hexagonal Ga2WZn6 (P-62m) by ML-r2SCAN meta-GGA => square root of the mean-square Fermi velocity 7.01 ×10⁵ m/s
tetragonal Ga3Sc4Sn (I4/mmm) by ML-r2SCAN meta-GGA => square root of the mean-square Fermi velocity 4.51 ×10⁵ m/s
tetragonal BaCaIrLa2 (P4/mmm) by ML-r2SCAN meta-GGA => square root of the mean-square Fermi velocity 3.52 ×10⁵ m/s
tetragonal BaCaLa (P4/nmm) by ML-r2SCAN meta-GGA => square root of the mean-square Fermi velocity 2.44 ×10⁵ m/s
monoclinic Fe6Ga7Mn7Nb2 (C2/m) by ML-r2SCAN meta-GGA => square root of the mean-square Fermi velocity 2.24 ×10⁵ m/s
monoclinic BiS5Y5 (C2/m) by ML-r2SCAN meta-GGA => square root of the mean-square Fermi velocity 6.14 ×10⁵ m/s
LiMgNi2Ga2 (P-3m1) by ML-r2SCAN meta-GGA => square root of the mean-square Fermi velocity 7.58 ×10⁵ m/s
hexagonal CoLa2Sb2 (P63mc) by ML-r2SCAN+rVV10 => square root of the mean-square Fermi velocity 2.17 ×10⁵ m/s
tetragonal CrFe2Ge2NNb14Zn (P4/mmm) by ML-r2SCAN meta-GGA => square root of the mean-square Fermi velocity 2.21 ×10⁵ m/s
tetragonal AuCu4O4SSr (P4/nmm) by ML-r2SCAN meta-GGA => square root of the mean-square Fermi velocity 2.70 ×10⁵ m/s
tetragonal Ga6OSr (P4/mmm) by ML-r2SCAN meta-GGA => square root of the mean-square Fermi velocity 9.3 ×10⁵ m/s
tetragonal InNSc2Zr (P4/mmm) by ML-r2SCAN meta-GGA => square root of the mean-square Fermi velocity 3.98 ×10⁵ m/s
hexagonal Bi3C7K (P6/m) by ML-r2SCAN meta-GGA => square root of the mean-square Fermi velocity 7.76 ×10⁵ m/s
hexagonal Bi2CuMn2 (P-6m2) by ML-r2SCAN meta-GGA => square root of the mean-square Fermi velocity 6.78 ×10⁵ m/s
hexagonal HfRh6Si4 (P-6m2) by ML-r2SCAN meta-GGA => square root of the mean-square Fermi velocity 3.94 ×10⁵ m/s
tetragonal Ga4In5Si (P4/mmm) by ML-r2SCAN meta-GGA => square root of the mean-square Fermi velocity 12.4 ×10⁵ m/s